ML estimates for materials that may not exist (not calculations).

AgCdVO4(2 1 0) surface (Pnma, #62); ML-DFT (r2SCAN); valence band maximum below the vacuum level 6.46 eV
CsKSnS3 (C2/m), (100) surface, from the bulk band edges; ML-hybrid DFT (HSE06); valence band maximum below the vacuum level 5.28 eV
Li2CuF6 (P63, #173); ML-DFT (r2SCAN); heat of formation -2.14 eV/atom
La3Ti4AlZn2Ge9 (I-4m2); ML-hybrid DFT (HSE06); estimated electronic band gap 0.00 eV
a-Er2Mg2O5 in contact with ML MoS2; ML-r²SCAN with hybrid band edges (remark: a learned potential made the glass; this method failed a lab check; 4f levels left out); ΔEc (barrier for electrons) 3.21 eV
TiAl3(001)/InGaN2(100) [wurtzite (11-20)]; ML-r²SCAN+rVV10 (remark: this method failed a lab check); work of separation 3.08 J m-2
TiN(100) contact to SrIn2P2(10-10); ML-r²SCAN+rVV10 with HSE06 band edges (remark: this method failed a lab check); barrier height ΦBn 1.16 eV
amorphous Si66B26Nb8 oxynitride with 24% N; ML-r²SCAN+rVV10 (remark: a learned potential made the glass); dens. 2.57 g/cm3
amorphous Ni85Ti15 oxide; ML-DFT (r2SCAN) (remark: a learned potential made the glass); ε(0) 14.7
V3Si(110)/La2SiO5(10-1); ML-r²SCAN+rVV10 (remark: this method failed a lab check); work of separation 1.91 J m-2
Mg6YSc(FeO3)6(10-11) surface (R-3, #148), from the bulk band edges; ML-hybrid DFT (HSE06); valence band maximum below the vacuum level 6.58 eV
MgHf2O5 (Cmcm, #63), Al dopant on a Hf site (AlHf); ML-r²SCAN with HSE06 band edges (remark: further charges may be stable); transition level ε(+1/0) measured from the VBM 1.09 eV